ML estimates.

Ti3ZrS8 [C222, orthorhombic] by ML-r2SCAN meta-GGA -> predicted band gap 0.3 eV